ML-r2SCAN predicts that Ta2V31Ni2Ru (space group P-3m1) has a ΔH_f of -0.07 eV atom⁻¹.
ML-r2SCAN+rVV10 predicts that trigonal Cu6Bi6Te5S10 (space group P-3m1) has a ΔH_f of -0.27 eV atom⁻¹.
ML-r2SCAN predicts that rhombohedral Ba2AlRuO6 (space group R-3m) has a ΔH_f of -2.57 eV atom⁻¹.
ML-HSE06 predicts that orthorhombic Li2Cr(CO3)2 (space group Fdd2) has a ΔH_f of -1.82 eV atom⁻¹.